Surrogate-model predictions

ML-r2SCAN+rVV10 gives chalcopyrite ZnSnSb2(110)/cubic CdTe(110) a separation work of 0.92 J/m².
ML-r2SCAN+rVV10 gives CuAu(101) in contact with CdF2(110) (remark: this method failed a lab check: a work of adhesion's change between two substrates) an ideal work of separation (W_sep) of 0.91 J/m².
ML-r2SCAN+rVV10 gives body-centered tetragonal In(110)/tetragonal CaMoO4(001) (remark: this method failed a lab check: work of separation) a separation work of 0.39 J/m².
ML-r2SCAN+rVV10 gives cubic ScPd3(111)/hexagonal MnAs(10-10) a separation work of 2.23 J/m².